Neural-network predictions for known or invented materials (not simulated directly)

* La$_4$NiOSe$_6$ [#186], at 300 K: ML-DFT (r2SCAN) τ$_{median}$ of heat-conducting phonons 4.13 ps
* Cd6SnWS8 [F-43m], at 300 K: ML-DFT (r2SCAN) τ$_{median}$ of heat-conducting phonons 27.1 ps
* Y$_4$Zr$_3$O$_{12}$ [#2], at 300 K: ML-DFT (r2SCAN) τ$_{median}$ of heat-conducting phonons 12.4 ps
* LiTaMn6Si3O18 [P-1], at 300 K: ML-DFT (r2SCAN) τ$_{median}$ of heat-conducting phonons 5.9 ps
* Bi$_2$GeO$_5$ [#14], at 300 K: ML-DFT (r2SCAN) τ$_{median}$ of heat-conducting phonons 6.3 ps
* Rb$_3$V$_2$Cl$_9$ [#194], at 300 K: ML-r2SCAN+rVV10 τ$_{median}$ of heat-conducting phonons 3.82 ps
* Cs$_3$Ga$_2$Cl$_9$ [#194], at 300 K: ML-r2SCAN+rVV10 τ$_{median}$ of heat-conducting phonons 6.9 ps
* Ba$_2$LuNbO$_6$ [#194], at 300 K: ML-r2SCAN+U τ$_{median}$ of heat-conducting phonons 2.96 ps
* AlSn$_3$AsSe$_3$S$_7$ [#6], at 300 K: ML-r2SCAN+rVV10 τ$_{median}$ of heat-conducting phonons 8.5 ps
* Cr4GeF8 [F-43m], at 300 K: ML-r2SCAN+rVV10 τ$_{median}$ of heat-conducting phonons 4.11 ps
* ZnSb [Pbca], at 300 K: ML-DFT (r2SCAN) τ$_{median}$ of heat-conducting phonons 39.8 ps
* Pr$_2$O$_2$Se [#164], at 300 K: ML-DFT (r2SCAN) τ$_{median}$ of heat-conducting phonons 20.2 ps
* LaBiS$_3$ [#62], at 300 K: ML-DFT (r2SCAN) τ$_{median}$ of heat-conducting phonons 7.6 ps
* ZnGaPS [R3m], at 300 K: ML-r2SCAN+rVV10 τ$_{median}$ of heat-conducting phonons 101 ps
* RbLaP$_4$O$_{12}$ [#15], at 300 K: ML-DFT (r2SCAN) τ$_{median}$ of heat-conducting phonons 5.0 ps
* Ac$_2$WO$_6$ [#29], at 300 K: ML-DFT (r2SCAN) τ$_{median}$ of heat-conducting phonons 10.7 ps
* sodalite-type Li$_4$Be$_3$(PO$_4$)$_3$Cl, at 300 K: ML-DFT (r2SCAN) τ$_{median}$ of heat-conducting phonons 28.2 ps
* GaWBa₂O₆ [P2₁/c], at 300 K: ML-DFT (r2SCAN) τ$_{median}$ of heat-conducting phonons 6.9 ps
* K$_2$LiAsO$_4$ [#4], at 300 K: ML-DFT (r2SCAN) τ$_{median}$ of heat-conducting phonons 2.27 ps
* Y$_2$CaTe$_4$ [#227], at 300 K: ML-r2SCAN+rVV10 τ$_{median}$ of heat-conducting phonons 24.9 ps
* BaLaAgTe$_2$Se [#63], at 300 K: ML-r2SCAN+rVV10 τ$_{median}$ of heat-conducting phonons 14.3 ps
* MgNi$_4$Se$_5$ [#82], at 300 K: ML-r2SCAN+rVV10 τ$_{median}$ of heat-conducting phonons 25.3 ps
* HoLuScTlO$_6$ [#163], at 300 K: ML-DFT (r2SCAN) τ$_{median}$ of heat-conducting phonons 19.1 ps
* CaCdSe$_2$ [#62], at 300 K: ML-r2SCAN+rVV10 τ$_{median}$ of heat-conducting phonons 2.32 ps
* BaSiB$_2$S$_6$ [#1], at 300 K: ML-DFT (r2SCAN) τ$_{median}$ of heat-conducting phonons 16.0 ps
* Ni$_9$AsO$_{13}$ [#62], at 300 K: ML-r2SCAN+U τ$_{median}$ of heat-conducting phonons 16.4 ps
* Be2SnGeP4 [I-4], at 300 K: ML-DFT (r2SCAN) τ$_{median}$ of heat-conducting phonons 112 ps
* Zn2WO4 [C2/c], at 300 K: ML-r2SCAN+rVV10 τ$_{median}$ of heat-conducting phonons 4.6 ps
* BaPbP$_2$O$_7$ [#62], at 300 K: ML-r2SCAN+U τ$_{median}$ of heat-conducting phonons 5.8 ps
* Cs5Mg2ZnTe6 [Pm], at 300 K: ML-DFT (r2SCAN) τ$_{median}$ of heat-conducting phonons 8.1 ps
* Sr$_5$HfTe$_4$S$_3$ [#5], at 300 K: ML-r2SCAN+rVV10 τ$_{median}$ of heat-conducting phonons 12.4 ps
* SnMn$_2$O$_4$ [#135], at 300 K: ML-DFT (r2SCAN) τ$_{median}$ of heat-conducting phonons 25.2 ps